Learned estimates of DFT results:

Crystal  Symmetry  System  Theory  Remark  Result
a-AlSiTiOxNy (Al:Si:Ti = 46:44:10, O:N = 66:34)  -  -  ML-HSE06  a learned potential made the glass  estimated band gap E_g including band-tail states 3.28 eV
GaP/AlAs heterojunction, (001) orientation, at the in-plane lattice constant of GaP₀.₉₃₇₅Sb₀.₀₆₂₅  -  -  ML-HSE06 + spin-orbit coupling  this method failed a lab check  band offset CBM(AlAs) − CBM(GaP) -0.40 eV
LaMgIn4O8  R3m  (11-20) surface  an ML model of the study of adsorption in HSE06 (starting from r²SCAN's structures)  -  H adsorption energy (HSE06) -0.52 eV
Ta2MnAl3  Ama2  -  ML-r2SCAN  -  formation energy from the elements -0.33 eV per atom
Ge7N  R-3  (14-50) surface  ML-r2SCAN  -  vacuum work function 4.78 eV
sodium orthovanadate  Pmn2₁, No. 31  point defect v_O×, O-rich  ML-r2SCAN  -  E_form 5.43 eV
Ba3SbP  Pmmn  -  ML-r²SCAN+rVV10  -  bulk modulus B 30.0 GPa
I4₁/amd Mo₂N(001)/Pmc2₁ ScAlN₂(100) [wurtzite (11-20)] interface  -  -  ML-r²SCAN+rVV10 with HSE06 band edges  this method failed a lab check  Φ_Bn 1.84 eV
alpha-tantalum  -  isolated Cu impurity  ML-r2SCAN  -  heat of solution ΔH_sol from the pure element 0.69 eV
AgRh₅Sc₆  Immm, No. 71  -  ML-r2SCAN  -  free-carrier plasma frequency 4.25 eV
PbMn₃O₈  R-3m, No. 166  at 300 K  ML-r²SCAN+U+rVV10  -  lattice thermal conductivity without isotope scattering 36 W m-1 K-1
InGaAs (37.5% In)/In₀.₀₆₂₅Al₀.₅Ga₀.₄₃₇₅As₀.₈₁₂₅P₀.₁₈₇₅ heterojunction, (001) orientation, at the in-plane lattice constant of GaAs  -  -  ML-HSE06 + spin-orbit coupling  this method failed a lab check  band offset VBM(In₀.₃₇₅Ga₀.₆₂₅As) − VBM(In₀.₀₆₂₅Al₀.₅Ga₀.₄₃₇₅As₀.₈₁₂₅P₀.₁₈₇₅) 0.49 eV
a-Ti₀.₈Ge₀.₁₁Ta₀.₀₉O₂.₀₄₅  -  -  ML-r2SCAN  a learned potential made the glass  static relative permittivity ε_r 25.3
Y7Sc4AlN12  Cm  -  ML-HSE06  -  estimated band gap 1.22 eV
I-42d ZnGeP2(110) on P42/mnm SnO2(110)  -  -  ML-r²SCAN+rVV10  this method failed a lab check  separation work 1.25 J m⁻²
Ir₂Cu₆Ga₁₄Sc₄La  Imm2, No. 44  -  ML-r2SCAN  -  bulk modulus B 114 GPa
thallium pentasulfide  C2, No. 5  -  ML-r²SCAN+rVV10  -  bulk modulus B 20.5 GPa
crystalline Hf₃WC₄ in contact with a-HfO₂  -  -  ML-r2SCAN  a learned potential made the glass  rigid work of separation 2.05 J m⁻²
copper in gold at 800 K  -  -  ML-r2SCAN  -  ΔG_seg at grain boundaries -0.16 eV
cobalt aluminide(211) surface  Pm-3m, No. 221  -  ML-r2SCAN  -  specific surface energy 2.76 J m⁻²
AlNi₄Zn₁₂Ca₂LiO₂₀  C2/m, No. 12  -  ML-r²SCAN+U+rVV10  -  shear modulus μ 78 GPa
VCsGe₂S₇  C2, No. 5  -  ML-HSE06  -  ε_inf 5.35
C₂₄H₂₈LiN₈YS₄  I-4, No. 82  -  ML-HSE06  -  estimated band gap 3.90 eV
barium magnesium fluoride  Cmc2₁, No. 36  point defect O_F  ML-r²SCAN with HSE06 band edges  further charges may be stable  (0/+1) charge transition level above the VBM 1.90 eV
Co(0001) on Ta2C(01−11) (anti-CdI2 structure)  -  -  ML-r²SCAN+rVV10  this method failed a lab check  ideal work of separation (W_sep) 4.12 J m⁻²
Fd-3m HfMo₂(100)/F-43m GaAs(110) interface  -  -  ML-r²SCAN+rVV10 with HSE06 band edges  this method failed a lab check  Φ_Bn 0.71 eV
Tl₄O₄C  P2₁, No. 4  -  ML-r2SCAN  -  shear modulus μ 7.6 GPa
I41/amd MoB(001) on Pna21 CdP2(010)  -  -  ML-r²SCAN+rVV10  this method failed a lab check  separation work 1.59 J m⁻²
P4/mmm TiAl(001) on Pm-3m BaSnO3(100)  -  -  ML-r²SCAN+rVV10  this method failed a lab check  separation work 4.26 J m⁻²
Fe3ReO8  C2  (100) surface  ML-r2SCAN  -  ionization potential 6.78 eV
Pd₆ScY  P4/mmm, No. 123  -  ML-r2SCAN  -  free-carrier plasma frequency 4.37 eV
calcium thiogallate  Fddd, No. 70  point defect Zn_Ga, in the growth that favours it most  ML-r²SCAN with HSE06 band edges  further charges may be stable  defect formation enthalpy with the Fermi energy at midgap 0.13 eV